Surrogate-model predictions for materials that may not exist.

With ML-r2SCAN, we obtain for a film of Gd3Si5 on β-Ga2O3(100) an interfacial energy γ of -2.90 J/m².

Calculations on the (114) Pb4PdLi surface [I4/mcm, tetragonal] with ML-r2SCAN+rVV10 yield a work function of 3.84 eV.

With ML-r2SCAN+rVV10, we obtain for the Sn(101)/single-layer antimonene contact an unrelaxed W_sep of 0.44 J/m².

Calculations on F on O's site in Ca2TlO3F [P4/nmm] (in the growth that favours it most) with ML-r2SCAN with HSE06 band edges (remark: further charges may be stable) yield a formation energy ΔEf with the Fermi level at the center of the bandgap of 0.02 eV.

Calculations on amorphous SiO2/HfO2 with an oxide layer of 75% Lu and 25% Ta with ML-r2SCAN (remark: a learned potential made the glass; this method failed a lab check; the HfO2 is largely crystalline) yield a gate threshold voltage shift of -0.140 V.

Calculations on Cu2TiVGe4 [P4mm, tetragonal] with ML-r2SCAN yield a K0 of 136 GPa.

Calculations on a trigonal GeO2(10-10)/rhombohedral CuAlO2(01-12) junction with ML-r2SCAN+rVV10 (remark: this method failed a lab check) yield an ideal work of separation of 2.01 J/m².

With ML-r2SCAN, we obtain for Sn2Ru2Hf [I4/mmm, tetragonal] (remark: without LO-TO splitting) a highest Γ-point phonon frequency of 245 1/cm.

Calculations on BaMg2B2O6 [P-1, triclinic] with ML-r2SCAN (remark: without LO-TO splitting) yield a highest Γ-point phonon frequency of 1332 1/cm.

With ML-r2SCAN+rVV10, we obtain for a-Sr0.56Ge0.33Se0.11 (remark: a learned potential made the glass) a ΔE_form of -0.76 eV atom⁻¹.

With ML-r2SCAN, we obtain for the (100) Rh2SrO4 surface [Pnma, orthorhombic] an ionisation energy of 1.75 eV.

With ML-r2SCAN, we obtain for Ag2Sr5O8 [I4/mmm, tetragonal] (remark: without LO-TO splitting) a highest Γ-point phonon frequency of 563 1/cm.

With ML-r2SCAN, we obtain for ZnSiSbP [I212121] a static k value of 14.0.

Calculations on the ZrTe2/single-layer h-BN contact with ML-r2SCAN+rVV10 with HSE06 band edges (remark: this method failed a lab check) yield an n-SBH of 3.85 eV.

Calculations on the neutral Se vacancy (V_Se) in Ta10Zr3Se20 [Pnnm, orthorhombic] (Se-rich) with ML-r2SCAN yield a formation enthalpy of 3.58 eV.

Calculations on Pt diffusion via vacancies in Pt2VHf [P4/mmm, tetragonal] (path: the easiest) with ML-r2SCAN on a learned potential's paths yield a migration barrier of 1.88 eV.

Calculations on Co15Sb6PdPt6 [Pm-3m] with ML-r2SCAN+rVV10 yield a predicted band gap Eg of 0.00 eV.

With ML-r2SCAN, we obtain for the (001) Ir5La6 surface [I4/mmm, tetragonal] a work function of 2.86 eV.

With ML-r2SCAN+rVV10 with HSE06 band edges, we obtain for the Rh(111)/single-layer BiOBr contact (remark: this method failed a lab check) an n-SBH of -0.33 eV.

With ML-r2SCAN+rVV10, we obtain for the NbS2/single-layer Bi2Se3 contact an unrelaxed W_sep of 0.27 J/m².

Calculations on a-Si0.6Ta0.4Ox with an ML model of a learned potential yield a mass density (ρ) of 4.07 g cm⁻³.

With ML-r2SCAN, we obtain for Au11NiBa [C2/m, monoclinic] a ΔHf of -0.19 eV atom⁻¹.

With ML-r2SCAN, we obtain for Zn5Ru8Ta3 [Imma, orthorhombic] a modulus of rigidity (G) of 96 GPa.

With ML-r2SCAN, we obtain for one bismuth and one tungsten atom with their lattice sites swapped in WBi6O12 [R-3, rhombohedral] (charge: 0) a ΔE for site exchange of a nearby atom pair of 1.39 eV.

With ML-r2SCAN, we obtain for a-Ta0.7Ti0.25Mg0.05Ox (remark: a learned potential made the glass) a total dielectric constant (electronic + ionic) of 20.8.

Calculations on C22H20F12HgS4P2 [P-1, triclinic] with ML-r2SCAN+rVV10 yield an electron band mass of 4.0 m0.

With ML-r2SCAN+rVV10 with HSE06 band edges, we obtain for a film of MAX-phase Ti2GaN(0001) on rhombohedral KNdTe2(10-14) (remark: this method failed a lab check; 4f levels left out) an n-SBH of 0.09 eV.

With ML-r2SCAN, we obtain for the (114) TiSc4Sb5 surface [I4/mmm, tetragonal] an E_surf of 0.64 J/m².

With ML-PBEsol, we obtain for BiGaCdTe [R3m, rhombohedral] a K0 of 40.9 GPa.

With ML-r2SCAN+rVV10 with HSE06 band edges, we obtain for a Cu3Au(111)/TiO2(001) (brookite type) stack an n-SBH of 0.59 eV.

With an ML model of a dielectric-dependent hybrid with spin–orbit coupling, we obtain for the PbZr0.75Sn0.25O3–Sr0.5Ca0.5ZrO3 heterointerface, (001) orientation, at the in-plane lattice constant of PrScO3 (remark: this method failed a lab check) a conduction band offset (Sr0.5Ca0.5ZrO3 relative to PbZr0.75Sn0.25O3) of 1.55 eV.

With ML-r2SCAN+rVV10, we obtain for Pb2Sn3MgCl12 [P2/m, monoclinic] a ΔHf of -1.39 eV atom⁻¹.